| formula | symmetry | system | method | remark | result |
|---|---|---|---|---|---|
| a-HfAlON (35.4 at.% Hf, 1.5 at.% Al, 43.6 at.% O and 19.6 at.% N) | - | - | ML-r2SCAN+rVV10 | a learned potential made the glass | density 9.8 g/cm³ |
| Rb2CuBi | Cmcm | (100) surface | ML-r2SCAN+rVV10 | - | ionisation energy 1.6 eV |